* Ta₂Te₃(20-1) (C2/m)/TiP₂S₆(110) (Fdd2) interface: ML-r2SCAN+rVV10 with HSE06 band edges (remark: this method failed a lab check) n-type SBH 0.52 eV
* Ba20Sb9As3F4 (space group P21/m): ML-vdW-DF3-opt2 formation energy -1.61 eV/atom
* amorphous Si₁₈Sb₅₈P₅Se₁₉: ML-r2SCAN+rVV10 (remark: a learned potential made the glass) ΔE_form 0.03 eV/atom
* amorphous Zr59K26S15 oxide: ML-DFT (r2SCAN) (remark: a learned potential made the glass) static relative permittivity ε_r 14.3
* amorphous Zr₇₈B₁₄H₈ (density 2.249 g/cm³): ML-r2SCAN+rVV10 (remark: a learned potential made the glass) ΔE_form -0.04 eV/atom
* (1 0 1)-oriented LaMnSbTe surface (space group P4/nmm), from the bulk band edges: ML-DFT (r2SCAN) ionization potential (IP) 4.57 eV
* U₄AsLa₃ (space group I4/mmm): ML-DFT (PBEsol) formation energy -0.14 eV/atom
* amorphous Zr47Ti44B9 oxide: ML-r2SCAN+rVV10 (remark: a learned potential made the glass) ρ 4.60 g/cm^3
* amorphous Si₀.₇₅Al₀.₂₅O₀.₉₃₈N₀.₆₂₅: an ML model of a learned potential ρ 2.72 g/cm^3
* Sc₄AuZn₃ (space group R-3m): ML-DFT (r2SCAN) Drude plasma frequency 3.95 eV
* Pb₄Zr₃SnO₁₂ (space group P2/c): ML-hybrid DFT (HSE06) (remark: without LO-TO splitting) highest phonon wavenumber at q = 0 (without LO–TO splitting) 764 cm⁻¹
* amorphous Zn₀.₆₂Sc₀.₃₈O₀.₈₆₅N₀.₂₁₆: ML-r2SCAN+rVV10 (remark: a learned potential made the glass) Young's modulus of elasticity 110 GPa
* (10-12)-oriented Cd₂AlPSe₂ surface (space group P6₃mc): ML-DFT (r2SCAN) E_surf 0.56 J/m2
* Sr3Fe2Ge2 (space group C2/m): ML-DFT (r2SCAN) Drude plasma frequency 1.56 eV
* La2Ir3Sn5 (space group Ibam), (130) surface: ML-r2SCAN+rVV10 E_surf 1.30 J/m2
* YSc₃O₆ (space group P2₁/m), neutral Va_{Sc} center, scandium chemical potential at its upper limit: ML-DFT (r2SCAN) energy of formation 12.91 eV